Calculated results with some random noise added

Within approximate HSE06, N on O's site in monoclinic HfO2 (P21/c) is found to have a trap level Et − Ev (+4/+2) of 1.47 eV.
Within approximate HSE06, a Cu_i-C_O pair in sapphire (alumina) (remark: a level of C_O–Cu_i may be missing) is found to have an E_bind ((C_O-Cu_i)⁰ formed from C_O⁻¹ + Cu_i⁺¹, > 0 is attractive) of 1.69 eV.
A Ga_Zr-Cl_O pair in monoclinic zirconia (P2_1/c, monoclinic) was studied in approximate HSE06, where its E_bind ((Cl_O-Ga_Zr)⁻² formed from Cl_O⁻¹ + Ga_Zr⁻¹, > 0 is attractive) equals 1.76 eV.